Worth remembering: Ta<sub>0.15</sub>W<sub>0.85</sub> has an ML-estimated C11 of 483 GPa.